* Ca3Sb2Te2S4 in R-3m: ML-HSE electronic permittivity 9.2
* Sr2LaTaO6 in I4/m: ML-r²SCAN electronic permittivity 4.09
* triclinic Ca₂VCu₂B₂O₉ in P1̄, triclinic: ML-HSE electronic permittivity 3.98
* orthorhombic Zn₉GeS₁₀ in C222₁, orthorhombic: ML-r²SCAN electronic permittivity by r2SCAN 6.07
* trigonal BaGeTeO₆ in P312, trigonal: ML-r²SCAN electronic permittivity 3.23
* trigonal SrGeSeO₆ in P312, trigonal: ML-r²SCAN electronic permittivity 3.32
* tetragonal NaDyMo₂O₈ in I4̄, tetragonal: ML-r²SCAN electronic permittivity by r2SCAN 4.00
* rhombohedral Ag₃TaO₄ in R3c, rhombohedral: ML-r²SCAN electronic permittivity by r2SCAN 5.03
* monoclinic Sr₂LaCoO₅ in P2₁/m, monoclinic: ML-r2SCANh electronic permittivity 4.21
* monoclinic BiIn₂GaS₆ in P2₁/m, monoclinic: ML-r²SCAN electronic permittivity by r2SCAN 7.11
* orthorhombic CaLuCuSeS₂ in Cmcm, orthorhombic: ML-r²SCAN electronic permittivity 6.41
* tetragonal CsFe₃H₂O₆ in I4̄2m, tetragonal: ML-HSE electronic permittivity 3.53
* CaMgVO4F in C2/c: ML-HSE electronic permittivity 3.03
* monoclinic Sr₂AgGaF₈ in C2/m, monoclinic: ML-r²SCAN electronic permittivity by r2SCAN 2.27
* tetragonal CaEuH₂Br₂ in P4mm, tetragonal: ML-HSE electronic permittivity 3.86
* orthorhombic Ba₄Y₄Cd₁₂S₁₉O₃ in Pmn2₁, orthorhombic: ML-HSE electronic permittivity 5.12
* monoclinic Pb₃BiAuS₅ in C2, monoclinic: ML-r²SCAN electronic permittivity 12.2
* tetragonal BeGa₂GeN₄ in I4̄2m, tetragonal: ML-r²SCAN electronic permittivity 5.23
* orthorhombic BaCu(SO₃)₂ in Pmn2₁, orthorhombic: ML-r2SCAN and HSE06 electronic permittivity 2.98
* tetragonal CuZn₂AlTe₄ in I4̄2m, tetragonal: ML-r2SCAN and r2SCAN+rVV10 electronic permittivity 8.2
* monoclinic BiScGeO₅ in C2/c, monoclinic: ML-HSE electronic permittivity 4.38
* rhombohedral Na₂Ca₂MgSn₂Te₆ in R3m, rhombohedral: ML-r²SCAN electronic permittivity by r2SCAN 10.0
* tetragonal BiGa₂S₄ in P4/nnc, tetragonal: ML-HSE electronic permittivity 6.29
* monoclinic Ra₃Sr₂CaTe₆ in C2/m, monoclinic: ML-r2SCAN and r2SCAN+rVV10 electronic permittivity 5.41
* monoclinic Cd₇HgTe₄S₄ in P2/c, monoclinic: ML-r²SCAN electronic permittivity by r2SCAN 7.32
* Sr2PrSbO6 in I4/m: ML-HSE electronic permittivity 3.63
* monoclinic CuHf₂O₅ in P2₁/c, monoclinic: ML-HSE electronic permittivity 4.41
* Zn4V2O4(Se2O5)(SeO3)4 in Fdd2: ML-r²SCAN electronic permittivity by r2SCAN 3.73
* orthorhombic CoP₃O₉ in C222₁, orthorhombic: ML-HSE electronic permittivity 3.15
* tetragonal tin(II) bromide in I4/m, tetragonal: ML-HSE electronic permittivity 4.76
* cubic Mg₃CdSe₄ in P4̄3m, cubic: ML-r²SCAN electronic permittivity by r2SCAN 4.66
* trigonal RbAg₂CrV₂O₈ in P3̄, trigonal: ML-HSE electronic permittivity 4.18